Surrogate-model predictions for possibly hypothetical materials.

a-Al$_{0.42}$B$_{0.42}$Bi$_{0.16}$O$_{0.6}$N$_{0.6}$ by ML-r²SCAN+rVV10 (remark: a learned potential made the glass) → ΔE$_{form}$ -1.79 eV per atom
a-(HfO$_2$)$_{0.576}$(Al$_2$O$_3$)$_{0.176}$(SiO$_2$)$_{0.247}$ by ML-r²SCAN+rVV10 (remark: a learned potential made the glass) → ΔE$_{form}$ -3.41 eV per atom
a-Al$_{86}$H$_{14}$ (density 1.797 g/cm³) by ML-r²SCAN+rVV10 (remark: a learned potential made the glass) → ΔE$_{form}$ 0.06 eV per atom
a-(Ta$_2$O$_5$)$_{0.43}$(SiO$_2$)$_{0.311}$(HfO$_2$)$_{0.207}$(Al$_2$O$_3$)$_{0.052}$ by ML-r²SCAN+rVV10 (remark: a learned potential made the glass) → ΔE$_{form}$ -3.10 eV per atom